Surrogate-model predictions

estimated r2SCAN run on fluorite-type calcium difluoride in Fm3̄m, Mo diffusing interstitially, q=+2 finished: migration barrier = 1.78 eV
ML-HSE06 run on monoclinic hafnium dioxide, defect pair of a B atom occupying a Hf lattice site and a Sn atom occupying a Hf lattice site finished: binding energy E_b ((B_Hf-Sn_Hf)⁰ from B_Hf⁰ + Sn_Hf⁰, positive = bound) = 0.25 eV
estimated HSE06 run on beta-gallia in C2/m, defect pair of a C atom occupying an O lattice site and a Mo atom occupying a Ga lattice site (remark: shallow levels aren't counted) finished: (6+/7+) CTL above the VBM = 0.72 eV
ML-estimated r2SCAN run on Cu2O in Pn-3m, Pd migration by the interstitial mechanism, cuprite, charge +1 finished: migration barrier = 0.56 eV
ML-estimated HSE06 run on alpha-quartz SiO2 in P3221, As on O's site next to a vacancy of O finished: binding energy E_b ((As_O-V_O)²⁺ from As_O⁰ + V_O²⁺, positive = bound) = 1.79 eV
estimated HSE06 run on monoclinic zirconium oxide in P2₁/c, defect pair of a Lu atom occupying a Zr lattice site and a Sn atom occupying a Zr lattice site finished: binding energy E_b ((Lu_Zr-Sn_Zr)³⁻ from Lu_Zr⁻ + Sn_Zr²⁻, positive = bound) = -0.26 eV
ML-estimated HSE06 run on α-aluminium oxide in R3̄c, defect pair of a Ga atom occupying an Al lattice site and interstitial N finished: binding energy E_b (neutral defects, positive = bound) = 0.05 eV
ML-predicted HSE06 run on cubic yttrium(III) oxide in Ia3̄, defect pair of a Mg atom occupying an Y lattice site and a W atom occupying an Y lattice site finished: binding energy E_b ((Mg_Y-W_Y)⁰ from Mg_Y⁻ + W_Y⁺, positive = bound) = 0.46 eV
ML-HSE06 run on romarchite (tin(II) oxide), defect pair of an Al atom occupying a Sn lattice site and a K atom occupying a Sn lattice site finished: binding energy E_b ((Al_Sn-K_Sn)⁰ from Al_Sn⁺ + K_Sn⁻, positive = bound) = 0.54 eV
ML-HSE06 run on zinc-blende ZnSe in F-43m, interstitial Be next to interstitial Mn finished: binding energy E_b ((Beᵢ-Mnᵢ)³⁺ from Beᵢ²⁺ + Mnᵢ⁺, positive = bound) = -0.41 eV
surrogate HSE06 run on cubic diamond (carbon), defect pair of a substitutional Ge impurity and a substitutional Re impurity (remark: shallow levels aren't counted) finished: (-/0) CTL above the VBM = 4.71 eV
ML-HSE06 run on zinc-blende indium monophosphide, defect pair of a Mo atom occupying an In lattice site and an O atom occupying a P lattice site (remark: shallow levels aren't counted) finished: (0/+) CTL above the VBM = 0.86 eV
ML-HSE06 run on 4H-carborundum, defect pair of a Mg atom occupying a Si lattice site and interstitial N finished: binding energy E_b ((Mg_Si-Nᵢ)⁺ from Mg_Si⁰ + Nᵢ⁺, positive = bound) = 2 eV
ML-predicted HSE06 run on beta-Si3N4 in P63/m, C on N's site next to Na on Si's site finished: binding energy E_b (neutral defects, positive = bound) = 2.69 eV
surrogate HSE06 run on h-boron nitride in P6₃/mmc, defect pair of a Nb atom occupying a B lattice site and interstitial F (remark: shallow levels aren't counted) finished: (0/+) CTL above the VBM = 2.86 eV
surrogate r2SCAN run on zinc-blende gallium monophosphide in F4̄3m, Ta diffusing interstitially, q=+3 finished: migration barrier = 1.75 eV